monolayer WSi2N4 on Td-MoTe2; ML-r2SCAN+rVV10; rigid work of separation: 0.3 J/m2
(001)-oriented Rb₃LaO₆ surface in C2/m, from the bulk band edges; ML-HSE; ionization potential (IP): 3.3 eV
ZrOs on an AlGaAs₂ (110) substrate; ML-r²SCAN; interfacial energy σ: 0.7 J/m2
amorphous Al43B42Si15 oxynitride with 41% N; ML-r2SCAN with HSE06's shift (remark: a learned potential made the glass; this method failed a lab check); predicted Tauc optical gap: 5.1 eV
Sc₃Rh₂IrSn₃ in P6̄2m; ML-r²SCAN; ħω_p: 3.4 eV
Mg5ZnSb4 in P3m1, N on Sb's site, in the growth that favours it most; ML-r2SCAN with HSE06 band edges (remark: further charges may be stable); defect formation enthalpy with the Fermi energy at midgap: 1.5 eV
BaNi₉Si₄ in I4/mcm, V_Ba[0] defect, Ba-rich; ML-r²SCAN; energy of formation: 3.3 eV
Zn₂CdSe₃ in Cc, V_Se[0] defect, Se-rich; ML-HSE; energy of formation: 3.2 eV